Output of a DFT surrogate (not first-principles results):

According to ML-r²SCAN+rVV10 and r²SCAN, Ba2Ag2SbP (P-6m2) has a maximum shear piezoelectric response d_shear of 1.89 pC/N. According to ML-DFT-r2SCAN, NbRh2P2 (P-3m1) has a ρλ along the most favorable axis of 11.4 ×10⁻¹⁶ Ω m². At the ML-DFT-r2SCAN level, Nb2RuTe (P4/mmm) shows an interband part of Im ε(ω) at a photon energy of 2 eV of 26.9. According to ML-r²SCAN+rVV10, Ba5Se4S (Immm) (at 300 K) has a median velocity of the phonons responsible for heat conduction of 1.80 km s⁻¹. At the ML-DFT-r2SCAN level, Sc3Mg2Au3Al (Amm2) shows a R at λ = 633 nm of 61.2 %. According to ML-r²SCAN, of the electrons alone, at long wavelengths, Sm2Ce2S7 (Fd-3m) has a real part of the refractive index of 3.04. According to ML-r²SCAN+U, Li4LaCu3Cl12 (Im-3) has a daylight transmittance of a 10 nm film of 97 %. At the ML-r²SCAN+rVV10 level, B4H12N2O8P2Sr2 (P-1) shows a bulk modulus of elasticity of 34 GPa. At the ML-DFT-r2SCAN level, HfTa2RhGe2Al3 (Amm2) shows a universal anisotropic index of 0.47. At the ML-DFT-HSE06 level, Ag2SnTe2Se (110) (Cmc21) (from the bulk band edges) shows a CBM depth below vacuum of 4.87 eV. According to ML-r²SCAN+U and HSE06, BiNiTaO6 (P42nm) has a max. longitudinal piezo voltage constant g of 25 mV m/N. At the ML-r²SCAN+rVV10 with HSE06 band edges level, a KAs(001)/cubic GeTe(100) junction, lattice match 3 shows a barrier height for electrons going from GeTe to KAs of 1.17 eV.